Calculated results with some random noise added

{"formula": "zinc-blende SZn", "case": "interstitial O (O_i) diffusion, charge state 0", "xc": "approximate r2SCAN", "migration barrier (in all three dimensions) [eV]": 1.33}
{"formula": "bcc Ta", "case": "interstitial O (O_i) diffusion", "xc": "approximate r2SCAN", "migration barrier (in all three dimensions) [eV]": 0.69}
{"formula": "SrTiO3", "sg": "I4/mcm", "case": "Cr migration by the interstitial mechanism, tetragonal, charge +2, unpaired electrons: 4", "xc": "approximate r2SCAN", "remark": "The search reached its limit of time before it had tried every likely hop, so a lower path is likelier than usual; The lowest form's or the saddle's largest moves, in the smaller cell and then in HSE06, add up to over 0.8 Å, so HSE06's value is less sure", "migration barrier (in all three dimensions) [eV]": 1.66}
{"formula": "SnO2", "sg": "P42/mnm", "case": "Cl migration by the interstitial mechanism, rutile, charge -1", "xc": "approximate HSE06", "migration barrier (along [0 0 1]) [eV]": 0.11}
{"formula": "HfSiO4", "sg": "I41/amd", "case": "C migration by the vacancy mechanism, zircon-type, on O's site, paired with a vacancy of O, charge 0", "xc": "approximate r2SCAN", "remark": "In r2SCAN a form with the empty site further from the guest, or the host further rearranged, lies up to 0.8 eV below the lowest compact form", "migration barrier (along [1 0 0]) [eV]": 2.17}
{"formula": "4H-CSi", "case": "interstitial In (In_i) diffusion, charge state +1", "xc": "approximate r2SCAN", "migration barrier (within the (0 0 1) plane) [eV]": 3.25}
{"formula": "zinc-blende AsB", "case": "interstitial Br (Br_i) diffusion, charge state -1", "xc": "approximate r2SCAN", "migration barrier (in all three dimensions) [eV]": 0.8}
{"formula": "NiSi", "sg": "Pnma", "case": "As migration by the vacancy mechanism, orthorhombic, on Si's site, paired with a vacancy of Si", "xc": "approximate r2SCAN", "migration barrier (along [0 1 0]) [eV]": 1.18}
{"formula": "GaAs", "sg": "F-43m", "case": "H migration by the interstitial mechanism, zinc-blende, charge +1", "xc": "approximate r2SCAN", "migration barrier (in all three dimensions) [eV]": 0.95}
{"formula": "BeO", "sg": "P63mc", "case": "vanadium migration by the interstitial mechanism, wurtzite, charge +2, unpaired electrons: 3", "xc": "approximate HSE06", "migration barrier (within the (0 0 1) plane) [eV]": 2.02}
{"formula": "rhombohedral LiO3Ta", "case": "interstitial Br (Br_i) diffusion, charge state -1", "xc": "approximate r2SCAN", "remark": "In r2SCAN another form that isn't compact lies up to 0.5 eV below the one that the barrier counts from; The lowest form's or the saddle's largest moves, in the smaller cell and then in HSE06, add up to over 0.8 Å, so HSE06's value is less sure", "migration barrier (in all three dimensions) [eV]": 1.5}
{"formula": "BN", "sg": "F-43m", "case": "S migration by the vacancy mechanism, zinc-blende, on N's site, paired with a vacancy of N, charge +2", "xc": "approximate r2SCAN", "migration barrier (in all three dimensions) [eV]": 6.96}
{"formula": "wurtzite GaN", "case": "diffusion of the P_N-V_N complex, charge state +1", "xc": "approximate r2SCAN", "migration barrier (in all three dimensions) [eV]": 4.26}
{"formula": "hexagonal La2O3", "case": "interstitial Cu (Cu_i) diffusion, charge state +2, unpaired electrons: 1", "xc": "approximate r2SCAN", "remark": "The lowest form's or the saddle's largest moves, in the smaller cell and then in HSE06, add up to over 0.8 Å, so HSE06's value is less sure", "migration barrier (within the (0 0 1) plane) [eV]": 0.15}
{"formula": "fluorite-type CaF2", "case": "interstitial Br (Br_i) diffusion, charge state +1", "xc": "approximate r2SCAN", "migration barrier (in all three dimensions) [eV]": 0.92}
{"formula": "β-Ga2O3", "case": "interstitial Hf (Hf_i) diffusion, charge state +4", "xc": "approximate r2SCAN", "remark": "In r2SCAN a form with the displaced host atom further from the guest, or the host further rearranged, lies up to 0.4 eV below the lowest compact form", "migration barrier (along [0 0 1]) [eV]": 1.45}
{"formula": "orthorhombic F3Y", "case": "interstitial P (P_i) diffusion, charge state -1", "xc": "approximate r2SCAN", "migration barrier (along [0 1 0]) [eV]": 1.03}
{"formula": "cuprite Cu2O", "case": "interstitial Br (Br_i) diffusion, charge state -1", "xc": "approximate r2SCAN", "remark": "The lowest form's or the saddle's largest moves, in the smaller cell and then in HSE06, add up to over 0.8 Å, so HSE06's value is less sure", "migration barrier (in all three dimensions) [eV]": 0.69}
{"formula": "polar orthorhombic HfO2", "case": "interstitial Ca (Ca_i) diffusion, charge state +2", "xc": "approximate r2SCAN", "remark": "r2SCAN's barrier changed by +0.47 eV from the smaller supercell to the larger, so it may not be converged in the cell's size", "migration barrier (along [0 0 1]) [eV]": 2.4}
{"formula": "bulk 2H-S2W", "case": "interstitial Cl (Cl_i) diffusion, charge state -1", "xc": "approximate r2SCAN", "remark": "r2SCAN's barrier changed by -0.32 eV from the smaller supercell to the larger, so it may not be converged in the cell's size", "migration barrier (within the (0 0 1) plane) [eV]": 1.64}
{"formula": "ZnTe", "sg": "F-43m", "case": "B migration by the interstitial mechanism, zinc-blende, charge +1", "xc": "approximate r2SCAN", "migration barrier (in all three dimensions) [eV]": 0.44}
{"formula": "GaP", "sg": "F-43m", "case": "C migration by the interstitial mechanism, zinc-blende, charge 0", "xc": "approximate r2SCAN", "migration barrier (in all three dimensions) [eV]": 0.57}
{"formula": "MgO", "sg": "Fm-3m", "case": "H migration by the interstitial mechanism, rock-salt, charge -1", "xc": "approximate r2SCAN", "migration barrier (in all three dimensions) [eV]": 0.82}
{"formula": "garnet Al5O12Y3", "case": "interstitial Ti (Ti_i) diffusion, charge state +4", "xc": "approximate HSE06", "remark": "In r2SCAN a form with the displaced host atom further from the guest, or the host further rearranged, lies up to 0.2 eV below the lowest compact form", "migration barrier (in all three dimensions) [eV]": 1.46}
{"formula": "zircon-type O4SiZr", "case": "interstitial vanadium diffusion, charge state +2, unpaired electrons: 3", "xc": "approximate HSE06", "migration barrier (along [0 0 1]) [eV]": 0.85}
{"formula": "C54 Si2Ti", "case": "diffusion of the Mg_Ti-V_Ti complex", "xc": "approximate r2SCAN", "remark": "2 of the search's elastic bands or relaxations gave no result, which could hide a lower path", "migration barrier (in all three dimensions) [eV]": 3.59}
{"formula": "bcc Nb", "case": "diffusion of the Ru_Nb-V_Nb complex", "xc": "approximate r2SCAN", "migration barrier (in all three dimensions) [eV]": 1.87}
{"formula": "InGaAs2", "sg": "P-4m2", "case": "P migration by the vacancy mechanism, ordered zinc-blende, on As's site, paired with a vacancy of As, charge +1", "xc": "approximate r2SCAN", "migration barrier (within the (0 0 1) plane) [eV]": 2.28}
{"formula": "Al2O3", "sg": "C2/m", "case": "Mg migration by the vacancy mechanism, θ-phase, on Al's site, paired with a vacancy of Al, charge -4", "xc": "approximate r2SCAN", "migration barrier (along [0 1 0]) [eV]": 2.5}
{"formula": "ordered zinc-blende Si0.5Ge0.5", "case": "interstitial Mg (Mg_i) diffusion, charge state +2", "xc": "approximate r2SCAN", "migration barrier (in all three dimensions) [eV]": 0.67}
{"formula": "hcp Ru", "case": "vacancy-mediated vanadium diffusion on the Ru sublattice", "xc": "approximate r2SCAN", "migration barrier (in all three dimensions) [eV]": 1.86}
{"formula": "SiO2", "sg": "P3221", "case": "As migration by the interstitial mechanism, α-quartz, charge +1, unpaired electrons: 2", "xc": "approximate r2SCAN", "remark": "The lowest form's or the saddle's largest moves, in the smaller cell and then in HSE06, add up to over 0.8 Å, so HSE06's value is less sure", "migration barrier (along [0 0 1]) [eV]": 0.39}